{"compound": "indium phosphide–AlPSb (Sb content 37.5%) heterointerface, pseudomorphic on GaAs(001)", "method": "ML-HSE06 with spin–orbit coupling", "remark": "this method failed a lab check", "electron barrier from the first layer into the second [eV]": 0.2}
{"compound": "amorphous Mg61Si25Al14 oxide", "method": "an ML model of a learned potential", "density [g/cm³]": 2.8}
{"compound": "non-crystalline Si25Sb21Se54", "method": "ML-r²SCAN+D3", "remark": "a learned potential made the glass", "formation energy [eV/atom]": -0.2}
{"compound": "β-Al1.25Ga0.75O3/β-Al0.25In0.25Ga1.5O3 on β-Ga2O3(−201)", "method": "an ML model of a dielectric-dependent hybrid with spin–orbit coupling", "remark": "this method failed a lab check", "electron barrier from the first layer into the second [eV]": -0.9}
{"compound": "Sc3AuN", "space_group": "C2/c, #15", "method": "ML-r²SCAN", "formation energy [eV per atom]": -1.3}
{"compound": "HfFeRh2 (001)", "space_group": "I4/mmm, #139", "method": "ML-r²SCAN", "work function [eV]": 4.2}
{"compound": "dimagnesium titanate (Mg2TiO4)", "space_group": "P2/c, #13", "method": "ML-r²SCAN", "static dielectric constant": 17}
{"compound": "non-crystalline 71ZrO2·19SiO2·10ZnO", "method": "ML-r²SCAN", "remark": "a learned potential made the glass", "static dielectric constant": 18}
{"compound": "CuNiAs2S7", "space_group": "P-1, #2", "method": "ML-r²SCAN+U", "mean electron effective mass [electron masses]": 4}
{"compound": "CaZr4N5", "space_group": "Immm", "method": "ML-r²SCAN", "resistivity at 300 K [μΩ cm]": 25}
{"compound": "amorphous B21Sb32Se27Te20", "method": "ML-r²SCAN", "remark": "a learned potential made the glass", "static dielectric constant": 23}
{"compound": "SrMg2S3", "space_group": "P-3m1", "system": "Li on Mg's site", "method": "ML-HSE", "remark": "further charges may be stable", "transition level above valence band (0/-1) [eV]": 0.3}
{"compound": "BaMg2(AsO4)2", "space_group": "R-3m, #166", "method": "ML-HSE", "electronic permittivity": 2.9}
{"compound": "alumina/In3V interface", "method": "ML-r²SCAN", "remark": "a learned potential made the glass; this method failed a lab check", "effective work function [eV]": 4.0}
{"compound": "ScRu contact to boron arsenide (001)", "method": "ML-r²SCAN", "interface energy [J/m²]": -0.2}
{"compound": "BiCa on amorphous SiO2", "method": "ML-r²SCAN", "remark": "a learned potential made the glass", "unrelaxed work of separation [J/m²]": 1.2}
{"compound": "non-crystalline Ga11As40Se49", "method": "an ML model of a learned potential", "density [g/cm³]": 4.4}
{"compound": "Pt2TlS3 homobilayer", "method": "ML-r²SCAN+rVV10", "remark": "this method failed a lab check", "work of separation [J/m²]": 0.49}
{"compound": "amorphous W66P34 oxide", "method": "ML-r²SCAN", "remark": "a learned potential made the glass", "static dielectric constant": 9}
{"compound": "aluminum antimonide–InGaSb (In content 37.5%) heterointerface, pseudomorphic on GaSb(110)", "method": "ML-HSE06 with spin–orbit coupling", "remark": "this method failed a lab check", "electron barrier from the first layer into the second [eV]": -0.5}
{"compound": "VPt3 contact to indium phosphide (100)", "method": "ML-r²SCAN with HSE06 band edges", "remark": "this method failed a lab check", "electron barrier [eV]": 0.4}
{"compound": "Fe6O6TeBr4", "space_group": "R-3m, #166", "method": "ML-HSE", "predicted band gap [eV]": 1.3}
{"compound": "titanium monoboride (TiB)", "space_group": "Pm-3m, #221", "system": "(310) surface", "method": "ML-GGA-PBEsol", "surface energy [J/m²]": 3.1}
{"compound": "Ir4Zn3Sb (114)", "space_group": "I4/mmm, #139", "method": "ML-r²SCAN", "adsorption energy of F by r2SCAN [eV]": -0.1}